# Output of a DFT surrogate for real and hypothetical materials (not first-principles results)

Formula & Functional & Remark & Work of separation [J/m²] \\
\hline
film of Cr(110) on BaO-terminated cubic perovskite-type BaTiO$_{3}$(001) & ML-r²SCAN+rVV10 & this method failed a lab check & 0.84 \\
film of Cu$_{3}$Au(111) on bixbyite-type Sc$_{2}$O$_{3}$(110) & ML-r²SCAN+rVV10 & this method failed a lab check & 1.02 \\
Sr(001) on Nb2O5(110) (B-type pentoxide structure) & ML-r²SCAN+rVV10 & this method failed a lab check & 2.15 \\
CuPd(110) on NaTaO3(010) (orthorhombic perovskite structure) & ML-r²SCAN+rVV10 & this method failed a lab check & 0.71 \\
film of Pd(001) on N-terminated antiperovskite-type Ti$_{3}$AlN(001) & ML-r²SCAN+rVV10 & this method failed a lab check & 4.28 \\
K(110) on LaOBr(001) (matlockite structure) & ML-r²SCAN+rVV10 & this method failed a lab check & 0.19 \\
film of Pb(111) on rock salt-type BaO(001) & ML-r²SCAN+rVV10 & this method failed a lab check & 0.53 \\
film of Ir(111) on zircon-type HfSiO$_{4}$(101) & ML-r²SCAN+rVV10 & this method failed a lab check & 1.19 \\
film of Pb(001) on delafossite-type PdCoO$_{2}$(01$\bar{1}$2) & ML-r²SCAN+rVV10 & this method failed a lab check & 1.23 \\
film of Pd(001) on C49-type ZrSi$_{2}$(001) & ML-r²SCAN+rVV10 & this method failed a lab check & 4.67 \\
film of TiAl(101) on ζ-Fe2N-type Mo$_{2}$C(110) & ML-r²SCAN+rVV10 & this method failed a lab check & 4.21 \\
film of Re(0001) on α-MoB-type MoB(112) & ML-r²SCAN+rVV10 & this method failed a lab check & 5.05 \\
Bi(0001) on B-ended W2B(001) (CuAl2 structure) & ML-r²SCAN+rVV10 & this method failed a lab check & 1.04 \\
Cd(0001) on Pd2Si(10−11) (Fe2P structure) & ML-r²SCAN+rVV10 & this method failed a lab check & 1.73 \\
film of Pb(001) on SnO2-terminated cubic perovskite-type BaSnO$_{3}$(001) & ML-r²SCAN+rVV10 & this method failed a lab check & 0.86 \\
Hf(0001) on ZnGa2O4(001) (spinel structure) & ML-r²SCAN+rVV10 & this method failed a lab check & 2.99 \\
film of Pd(111) on fluorite-type ThO$_{2}$(111) & ML-r²SCAN+rVV10 & this method failed a lab check & 1.33 \\
film of Al$_{3}$Sc(111) on MnP-type NiSi(210) & ML-r²SCAN+rVV10 & this method failed a lab check & 2.64 \\
Cu(001) on Si-ended Ti3SiC2(0001) (312 MAX structure) & ML-r²SCAN+rVV10 & this method failed a lab check & 3.53 \\
film of CoAl(110) on rock salt-type BaO(110) & ML-r²SCAN+rVV10 & this method failed a lab check & 1.30 \\
film of Al$_{3}$Sc(111) on Ti-terminated tetragonal perovskite-type PbTiO$_{3}$(100) & ML-r²SCAN+rVV10 & this method failed a lab check & 1.48 \\
V(110) on Ga2O3(01−12) (corundum structure) & ML-r²SCAN+rVV10 & this method failed a lab check & 3.33 \\
film of RuAl(110) on TaN-terminated ε-Fe2N-type Ta$_{2}$N(11$\bar{2}$1) & ML-r²SCAN+rVV10 & this method failed a lab check & 4.37 \\
film of Rh(111) on TiSi$_{2}$(010) (C49 type) & ML-r²SCAN+rVV10 & this method failed a lab check & 4.84 \\
Au(001) on Ti5Si3(10−10) (Mn5Si3 structure) & ML-r²SCAN+rVV10 & this method failed a lab check & 3.34 \\
Nb(110) on TiSi2(001) (C49 structure) & ML-r²SCAN+rVV10 & this method failed a lab check & 4.19 \\
film of Sc(0001) on Ta-terminated ε-Fe2N-type Ta$_{2}$N(0001) & ML-r²SCAN+rVV10 & this method failed a lab check & 4.02 \\
film of Na(110) on Mg-terminated cubic perovskite-type KMgF$_{3}$(001) & ML-r²SCAN+rVV10 & this method failed a lab check & 0.32 \\
film of Fe(110) on TaN-terminated TaN(0001) (ε-TaN type) & ML-r²SCAN+rVV10 & this method failed a lab check & 3.37 \\
Re(0001) on CaO(001) (rock salt structure) & ML-r²SCAN+rVV10 & this method failed a lab check & 1.00 \\
film of AgMg(110) on Ca-terminated orthorhombic perovskite-type CaZrO$_{3}$(010) & ML-r²SCAN+rVV10 & this method failed a lab check & 0.94 \\
film of Sb(0001) on rock salt-type VC(110) & ML-r²SCAN+rVV10 & this method failed a lab check & 1.72 \\